Estimated by a model fitted to DFT

We ran surrogate HSE06 hybrid DFT on the (Si$_{\mathrm{Hf}}$–Cd$_{\mathrm{Hf}}$) defect complex in monoclinic HfO$_2$ in P2$_1$/c (remark: shallow levels aren't counted) and found that its E(+/0) - E$_{VBM}$ is 0.57 eV.